Estimates for ideal, clean interfaces

According to surrogate r2SCAN+rVV10, the Fe(110) (Im3̄m)/Ca₃SiO(001) (Pnma) interface (remark: this method failed a lab check: work of separation) has a work of separation W_sep of 1.36 J/m².
At the surrogate r2SCAN+rVV10 level, the ZnSe(110) (F4̄3m)/YSF(101̄0) (P6₃/mmc) interface shows a work of separation W_sep of 0.64 J/m².
At the surrogate r2SCAN+rVV10 level, a film of AgMg(110) on baddeleyite-structured ZrO₂(001) (remark: this method failed a lab check: a work of adhesion's change between two substrates) shows a work of separation W_sep of 1.16 J/m².
According to surrogate r2SCAN+rVV10, the NbPd₃(101) (I4/mmm)/CaI₂(0001) (P3̄m1) interface (remark: this method failed a lab check: work of separation) has a work of separation W_sep of 0.59 J/m².
At the surrogate r2SCAN+rVV10 level, the CaZn₂P₂(101̄1) (P3̄m1)/CaZn₂As₂(101̄1) (P3̄m1) interface shows a work of separation W_sep of 1.29 J/m².
At the surrogate r2SCAN+rVV10 level, Sc(0001) on InTaO4(010) (wolframite structure) (remark: this method failed a lab check: a work of adhesion's change between two substrates) shows a work of separation W_sep of 3.44 J/m².
At the surrogate r2SCAN+rVV10 level, Im-3m Fe(110) on P63/mcm Hf5Ge3(10-10) shows a work of separation W_sep of 4.25 J/m².
At the surrogate r2SCAN+rVV10 level, the Pt₂Si₃(0001) (P6₃/mmc)/LiTl(100) (Pm3̄m) interface shows a work of separation W_sep of 2.05 J/m².
At the surrogate r2SCAN+rVV10 level, a film of RuAl(110) on Ti₂N(110) (remark: this method has passed no lab check, and failed one on pairs that react) shows a work of separation W_sep of 3.63 J/m².
At the surrogate r2SCAN+rVV10 level, the Mg(0001) (P6₃/mmc)/AuZn(100) (Pm3̄m) interface shows a work of separation W_sep of 2.24 J/m².
According to surrogate r2SCAN+rVV10, the Pd₃Te₂(010) (Cmcm)/BN(0001) (P6₃/mmc) interface (remark: this method failed a lab check: work of separation) has a work of separation W_sep of 0.43 J/m².
According to surrogate r2SCAN+rVV10, the SrRuO₃(010) (Pnma)/AuSn(101̄0) (P6₃/mmc) interface has a work of separation W_sep of 1.51 J/m².
At the surrogate r2SCAN+rVV10 level, the Pt(110) (Fm3̄m)/TlErS₂(0001) (R3̄m) interface (remark: this method failed a lab check: work of separation) shows a work of separation W_sep of 1.29 J/m².
At the surrogate r2SCAN+rVV10 level, the Pb₂ZrTiO₆(110) (I4mm) [perovskite (100)]/Cu₂CdGeSe₄(001) (I4̄2m) interface shows a work of separation W_sep of 0.82 J/m².
At the surrogate r2SCAN+rVV10 level, the CdTe(110) (F4̄3m)/PrCuS₂(001) (P2₁/c) interface shows a work of separation W_sep of 0.45 J/m².
At the surrogate r2SCAN+rVV10 level, the TaC(100) (Fm3̄m)/Ni₂B(101) (I4/mcm) interface shows a work of separation W_sep of 3.78 J/m².